Approximate values: calculated results with some random noise added.

The approximate HSE metastable charge-state transition level (+1/0) under the CBM for the silicon-tellurium pair (Si_Ga–Te_P) in cubic gallium phosphide is 0.93 eV.
The approximate HSE data give the E_bind (> 0 is attractive) for neutral defects for the silicon-titanium pair (Si_Zr–Ti_Zr) in monoclinic zirconia as about 0.38 eV.
For a film of P2₁/c Ag₂SiS₃ (101̄) on P6₃/mmc ScAl₃C₃ (0001), approximate r2SCAN+rVV10 with HSE06 band edges gives the conduction band offset (Ag₂SiS₃ relative to ScAl₃C₃) as about 1.5 eV.
For the Φ_Bn shift of the B dopant occupying Si site 1 in layer 2 of an amorphous Ti₀.₅₀(Si,Ge)0.50 contact to Si₀.₅Ge₀.₅ (1 Ge and 3 Si nearest neighbors, sample 13), approximate HSE06+SOC yields about 0.20 eV.
With approximate r2SCAN+rVV10, the W_ad (unrelaxed) for monolayer MoSSe (Se side down) on Ir(110) is 1.9 J/m2.
When 1L-W₀.₅Mo₀.₅Te₂/1L-ZrSeS (remark: unreliable, as it has next to no gap; this method failed a lab check: barrier for holes) is treated with approximate r2SCAN+rVV10 with HSE06 band edges, the valence band offset (ZrSeS relative to Mo₀.₅W₀.₅Te₂) is about -1.24 eV.
For Fm-3m Co2FeAl(100) on P42/nmc Zn3P2(001) (remark: this method failed a lab check: work of separation), the work of interfacial separation at the approximate r2SCAN+rVV10 level of theory is about 2.70 J/m2.
Approximate r2SCAN+rVV10 with HSE06 band edges | PdS2 on CdI2 | conduction band offset (PdS₂ relative to CdI₂) | -0.35 eV
The short answer is that the approximate PBE0 charge-state transition level (-1/-2) referenced to the VBM for the vacancy-vacancy pair (V_O–V_O) in alpha-alumina (R3̄c) is about 8.01 eV.
Checked the approximate r²SCAN E(solute at interface) − E(solute in bulk Si₀.₇₅Ge₀.₂₅) for an interfacial S_Ge or S_Si defect in the Si₀.₇₅Ge₀.₂₅/Si(001) heterostructure (sheet concentration of 1.69×10¹⁴ atoms/cm²) (remark: the alloy is an ordered stand-in) and got 0.05 eV.
